Machine-learning estimates, not calculations

Formula  Symmetry  Case  Theory  Result
tetragonal SrTiO3  -  H at an interstitial site directly beside one Te atom in place of a host O atom  ML-estimated HSE06  charge-conserving binding energy for Te_O(+6) + H_i(+1) → Te_O–H_i(+7) 0.02 eV
crystalline InGaZnO4, with Ga and Zn ordered in rows  -  Na substituting for Ga with one Ti atom in place of a host Zn atom as its nearest neighbour  ML-predicted HSE06  binding energy (positive if they attract) (Na_Ga(-1) + Ti_Zn(+2) → Na_Ga–Ti_Zn(+1)) 0.98 eV
monoclinic ZrO2  -  Be_Zr-La_Zr complex  ML-predicted HSE06  charge-conserving binding energy for Be_Zr(-2) + La_Zr(-1) → Be_Zr–La_Zr(-3) 0.28 eV
hexagonal La2O3  -  C_La-V_O pair  ML-predicted HSE06  defect-pair binding energy for C_La(-4) + v_O(0) → C_La–v_O(-4) 1.54 eV
α-Al2O3  -  C_Al-Na_i pair  ML-estimated HSE06  association energy for C_Al(0) + Na_i(+1) → C_Al–Na_i(+1) 0.89 eV
monoclinic HfO2  -  Y substituting for Hf next to As substituting for Hf  surrogate HSE06  fixed-charge binding energy for As_Hf(-1) + Y_Hf(-1) → As_Hf–Y_Hf(-2) -0.02 eV
4H-SiC  -  1NN complex of a single O atom replacing C with Sc occupying one C site  estimated HSE06  pair binding energy at total charge -1 1.46 eV
HfZrO4  Pc  one Y atom in place of a host Zr atom paired with Be at a site normally held by Hf at nearest-neighbour distance, an ordered alloy  ML-HSE06  neutral binding energy 1.49 eV
hafnon, HfSiO4  -  Sr on Hf's site next to interstitial Fe  estimated HSE06  fixed-charge binding energy for Sr_Hf(-2) + Fe_i(+1) → Sr_Hf–Fe_i(-1) 1.24 eV
zinc-blende GaP  -  P vacancy paired with one Mg atom in place of a host Ga atom at nearest-neighbour distance  estimated HSE06  binding energy with the Fermi level at the valence band's top 1.34 eV
rock-salt MgO  -  complex of one Mg atom in place of a host O atom and Re occupying one Mg site at nearest-neighbour separation  ML-estimated HSE06  charge-conserving binding energy for Mg_O(+4) + Re_Mg(+2) → Mg_O–Re_Mg(+6) -1.92 eV
wurtzite ZnO  -  B on Zn's site next to Na on Zn's site  ML-predicted HSE06  binding energy (Fermi level at the conduction band's bottom) 0.79 eV
bixbyite In2O3  -  interstitial Cu atom with Nb occupying one In site as its nearest neighbour  estimated HSE06  binding energy of the complex formed via Nb_In(+2) + Cu_i(+1) + e⁻ → Nb_In–Cu_i(+2) -0.33 eV
bulk hexagonal BN  -  nearest-neighbour pair of the Sn_B substitutional defect and Li at a site normally held by B  ML-predicted HSE06  energy released by the reaction Li_B(-2) + Sn_B(-1) → Li_B–Sn_B(-3) -0.38 eV
hexagonal GaN  -  Li on Ga's site next to interstitial Na  surrogate HSE06  reaction energy gain for Li_Ga(0) + Na_i(+1) → Li_Ga–Na_i(+1) 0.62 eV
zinc-blende InP  F-43m  P_In-Ta_In complex  estimated HSE06  Fermi-level-dependent binding energy at the conduction band's bottom 0.52 eV
alpha-SnO  P4/nmm  nearest-neighbor pair of a carbon interstitial and a Si_Sn substitution  ML-predicted HSE06  binding energy for E_F pinned at mid-gap 1 eV
cubic diamond (C)  -  hydrogen at a carbon site paired with tin at a carbon site  ML-HSE06  binding energy for all-neutral constituents 5.34 eV
α-quartz SiO2  -  Mg_Si-Cu_i pair  ML-HSE06  energy gain upon Mg_Si(-1) + Cu_i(+1) → Mg_Si–Cu_i(0) 2.7 eV
cubic CeO2  -  one N atom in place of a host O atom with Ga occupying one Ce site as its nearest neighbour  ML-HSE06  neutral binding energy 1.87 eV
cassiterite (SnO2)  -  C_O-V_Sn pair  ML-predicted HSE06  Fermi-level-dependent binding energy at the conduction band's bottom 4.58 eV
zinc-blende AlAs  -  nearest-neighbour pair of Ga substituting for As and Cu at an interstitial site  ML-predicted HSE06  binding energy (positive if they attract) (Fermi level at the conduction band's bottom) 0.9 eV
silicon  -  extra Li atom between lattice sites next to interstitial Li  ML-predicted HSE06  binding energy (positive if they attract) (Li_i(+1) + Li_i(+1) → Li_i–Li_i(+2)) -0.39 eV
monoclinic Ga2O3  -  Cd on Ga's site next to S on O's site  ML-estimated HSE06  energy gain upon Cd_Ga(-1) + S_O(+2) → Cd_Ga–S_O(+1) 1.02 eV
wurtzite AlN  -  nearest-neighbour configuration of a single As atom replacing N and a single Sc atom replacing Al  ML-estimated HSE06  binding energy for all-neutral constituents -0.05 eV
cuprite Cu2O  -  nearest-neighbor pair of a missing oxygen atom and calcium substituting for copper  ML-estimated HSE06  stabilization energy of the pair in Ca_Cu(+1) + v_O(0) → Ca_Cu–v_O(+1) 0.07 eV
2H-WSe2  -  C_Se-F_Se pair  ML-predicted HSE06  binding energy (positive if they attract) (between neutral defects) 1.11 eV
fluorite CaF2  -  S_F-H_i complex  ML-HSE06  energy lowering upon pairing, S_F(-1) + H_i(-1) → S_F–H_i(-2) -0.21 eV
molybdenite (MoS2)  P63/mmc  Al on Mo's site next to C on S's site  surrogate HSE06  binding energy when E_F lies at mid-gap 0.37 eV
wurtzite BeO  -  calcium at a beryllium site next to a magnesium atom occupying a beryllium site  surrogate HSE06  charge-neutral pair binding energy 0.03 eV
zinc-blende GaAs  -  C atom occupying a Ga site next to Si on the Ga site  ML-estimated HSE06  binding energy (positive if they attract) (Fermi level at the conduction band's bottom) 0.48 eV
bixbyite Y2O3  -  Ge substituting for Y beside Ba replacing an Y atom  ML-predicted HSE06  binding energy of the -2 complex 0.09 eV